# Learned estimates of DFT results for known or invented materials

| compound | space group | case | theory | remark | result |
|---|---|---|---|---|---|
| α-Ga$_{2}$O$_{3}$(0001) covered by HfNi$_{2}$Si$_{2}$ | - | - | ML-r2SCAN with HSE06 band edges | this method failed a lab check | n-SBH 0.2 eV |
| c-BN(110) covered by titanium | - | - | ML-r²SCAN | - | energy per unit interface area 0.9 J m⁻² |
| C$_{82}$N$_{9}$Hf$_{9}$ glass (2.709 g/cc) | - | - | ML-r2SCAN+rVV10 | a learned potential made the glass | formation energy relative to the pure elements 0.3 eV atom⁻¹ |
| Sc5Pb3 on diamond(111) | - | - | ML-r2SCAN with HSE06 band edges | this method failed a lab check | n-SBH 4.0 eV |
| 1L-BiOBr in contact with nickel ditelluride | - | - | ML-r2SCAN+rVV10 | - | work per unit area to rigidly separate the interface 0.2 J m⁻² |
| amorphous Au49Zn42Sn9 oxide | - | - | ML-r2SCAN+rVV10 | a learned potential made the glass | formation energy relative to the pure elements -1.2 eV atom⁻¹ |
| barium stannate/Na$_{0.5}$Ag$_{0.5}$TaO$_{3}$, (001) orientation, at the in-plane lattice constant of KNbO$_{3}$ | - | - | an ML model of a dielectric-dependent hybrid + SOC | this method failed a lab check | valence band offset E$_{v}$(BaSnO$_{3}$) − E$_{v}$(Na$_{0.5}$Ag$_{0.5}$TaO$_{3}$) -0.9 eV |
| amorphous SiO2/HfO2 with an oxide layer of 50% Al and 50% P | - | - | ML-r²SCAN | a learned potential made the glass; this method failed a lab check; the HfO2 is largely crystalline | threshold voltage shift -0.10 V |
| 66.4Al$_{2}$O$_{3}$–27.6SiO$_{2}$–6Sc$_{2}$O$_{3}$ glass (mol%) | - | - | ML-r²SCAN | a learned potential made the glass | estimated gap with tail states 4.3 eV |
| R$\bar{3}$ magnesium titanate (0001)/I4/mmm Ba$_{2}$ZrS$_{4}$(001) junction | - | - | ML-r2SCAN+rVV10 with HSE06 band edges | - | valence band offset E$_{v}$(MgTiO$_{3}$) − E$_{v}$(Ba$_{2}$ZrS$_{4}$) -2.2 eV |
| Fm$\bar{3}$m dirhodium phosphide (110)/I4/mcm potassium azide (100) stack | - | - | ML-r2SCAN+rVV10 with HSE06 band edges | this method failed a lab check | n-SBH 2.7 eV |
| TlUH₂Cl₈ | No. 2 | - | ML-r2SCAN+rVV10 | - | hole effective mass m$_{h}$* 10 m0 |
| Na$_{9}$ZrCdP$_{5}$ | Cc, no. 9 | Cd–Zr antisite pair, charge: 0 | ML-r²SCAN | - | close anti-site pair energy 1.0 eV |
| Tm$_{4}$CdTe$_{2}$ | Cmcm, no. 63 | - | ML-GGA-PBEsol | 4f levels left out | estimated band-gap energy 0.0 eV |
| Al$_{14}$Mo$_{5}$O$_{36}$ | C2, no. 5 | O$_\text{i}$, in the growth that favours it most | ML-r2SCAN with HSE06 band edges | further charges may be stable | formation energy with the Fermi level at midgap 2.9 eV |
| Al2N | Pmn21 | - | ML-r²SCAN | - | direction-averaged coefficient of linear thermal expansion (CLTE) at 300 K 8 ppm/K |